Neither calculated nor measured, every value below is a machine-learned model's estimate of what the named method would find. Some random noise has been added.

Going by estimated r2SCAN, the work of separation (relaxed, with the impurity staying on whichever surface gives the lower energy) for the NiAl(110)/MgF2(100) (rutile structure) stack with 9.3 O atoms per square nanometre between the layers (remark: not checked against measurements) should be 0.34 J/m².
With exchange and correlation described by estimated r2SCAN+rVV10, the relaxed work of separation for the interface between Ag(111) and NiSi2(111) (fluorite structure) containing 1.2e15 Ti atoms per square centimetre (remark: this method has passed no lab check, and failed one on pairs that react) is 2.4 J/m2.
This section concerns a layer of Ti(0001) on a substrate of WC-ended W2C(110) (ζ-Fe2N structure) with an amount of Zr equivalent to 0.45 ML sandwiched between them (remark: not checked against measurements), whose work of separation (relaxed separated slabs minus the joined interface, per unit area, with the impurity on its preferred side) in estimated r2SCAN is 3.6 J/m2.
With estimated r2SCAN+rVV10, the relaxed separation work for the Pb(111)/MgO(110) (rock salt structure) boundary decorated with F at 1.07 monolayer coverage (remark: this method failed a lab check: a work of adhesion's change between two substrates) is 2.5 J/m2.
For the Bi(0001)/W-ended CuAl2-type W2B(001) interface after the addition of 13.0 atoms of F per square nanometre (remark: this method has passed no lab check, and failed one on pairs that react), we find the estimated r2SCAN+rVV10 separation energy per unit area (after relaxation, impurity kept on the side that minimizes the energy) to be 0.7 J/m2.
Using estimated r2SCAN+rVV10, we find that the work of adhesion (energy per area to part the interface into relaxed surfaces, leaving the impurity where the energy is lower) for Sn(100) on MoB2(10-14) (rhombohedral MoB2 structure) with Mg at an areal density of 13.9 nm^-2 where the two meet (remark: this method has passed no lab check, and failed one on pairs that react) is about 2.0 J/m2.
The separation energy per unit area (after relaxation, impurity kept on the side that minimizes the energy) obtained with estimated r2SCAN+rVV10 for the Cu(111)/Ti-ended aluminium diboride-type TiB2(0001) stack with F at a coverage of 2/3 ML between the layers (remark: this method has passed no lab check, and failed one on pairs that react) is 0.5 J/m².
Within the estimated r2SCAN approximation, the work of separation (relaxed, with the impurity staying on whichever surface gives the lower energy) for the CuPd(110)/rock salt-type VN(001) interface after the addition of a sheet density of 1.3e15 O atoms per cm² (remark: not checked against measurements) takes the value about 0.4 J/m².
Estimated r2SCAN+rVV10 | the interface between Cr(110) and rock salt-type TaN(110) containing H at a coverage of 2/3 ML (remark: this method has passed no lab check, and failed one on pairs that react) | interfacial work of separation | 2.80 J/m²
For a system consisting of the Pd(001)-on-Y2O3(110) (bixbyite structure) interface carrying Ti at 1.10 monolayer coverage (remark: not checked against measurements), the estimated r2SCAN relaxed interfacial work of separation is 2.2 J/m2.
Within the estimated r2SCAN+rVV10 approximation, the work of separation (relaxed, with the impurity staying on whichever surface gives the lower energy) for a film of Re(0001) on NbN(001) (rock salt structure) with 7.2 atoms of Cl per square nanometre at the interface (remark: this method has passed no lab check, and failed one on pairs that react) takes the value about 0.8 J/m².
